Neural-network predictions for materials that may not exist

Ba2CrZrO6 (I4/mmm) by ML-hybrid DFT (HSE06) → electronic permittivity 5.2
amorphous Si51Ca49 oxynitride with 10% N by ML-DFT (r2SCAN) (remark: a learned potential made the glass) → static dielectric constant 9
Gd8Bi2O15 (P-3m1) by ML-hybrid DFT (HSE06) → predicted band gap 3.4 eV
interface of indium phosphide with aluminum arsenide on a (001) InP substrate by ML-HSE06 + spin-orbit coupling (remark: this method failed a lab check) → electron barrier from the first layer into the second 0.3 eV
Sn₂MgSe₃ (Pnma), vacant Se site by ML-DD-RSH-CAM (remark: further charges may be stable) → transition level above valence band (+1/0) 0.7 eV
SnSeS (P3m1), Al on Sn's site by ML-r²SCAN+rVV10 with HSE06 band edges (remark: further charges may be stable) → transition level above valence band (0/-1) 0.6 eV
Ba₂Cl₃F₁₃ (R3̄) by ML-r²SCAN and HSE06 → static dielectric constant 8
a-Ge₂₆Si₆₀Se₁₄ by an ML model of a learned potential → density 4.0 g/cm³
Sr4IrGa3 (Pmm2) by ML-DFT (r2SCAN) → plasma frequency 2.8 eV
Cu2HgIn2S5 (Cm), Mg on In's site by ML-hybrid DFT (HSE06) (remark: further charges may be stable) → transition level above valence band (0/-1) 0.1 eV
alpha-Cr₂SrO₄ by ML-r²SCAN+U → mean linear thermal expansion at 300 K 7 ppm/K
SrBiMnFeO6 (R3) by ML-r²SCAN+U (remark: without LO-TO splitting) → highest zone-center phonon frequency 686 cm⁻¹
Ca₃Cr₂TiP₆O₂₄ (R3) by ML-r²SCAN+U → predicted band gap 0.2 eV
AgLaBa₂F₈ (I4/mmm) by ML-hybrid DFT (HSE06) → predicted band gap 5.4 eV
NdAg2Ge2 (I4/mmm) by ML-DFT (r2SCAN) → shear modulus 47 GPa
a-(TiO₂)₀.₈₂(WO₃)₀.₁₈ by ML-DFT (r2SCAN) (remark: a learned potential made the glass) → static dielectric constant 26